Machine-learning estimates, not calculations

Q: What does ML-r2SCAN+rVV10 give for I-42d AgAlS2 (101)/P4/nmm LaSF (001)?
A: The interfacial work of separation is 0.6 J m-2.

Q: What does ML-r2SCAN+rVV10 give for Cmcm Pd3S (001)/Pnma NdGaO3 (100) (remark: this method failed a lab check: work of separation)?
A: The interfacial work of separation is 1.5 J m-2.

Task: estimate the ML-r2SCAN+rVV10 result for TiAl(101) on NiGe(210) (MnP structure) (remark: this method has passed no lab check, and failed one on pairs that react).
Answer: interfacial work of separation 2.8 J m-2

Task: estimate the ML-r2SCAN+rVV10 result for C2/m Hf2Te (001)/Pm-3n Nb3Au (100).
Answer: interfacial work of separation 2.2 J m-2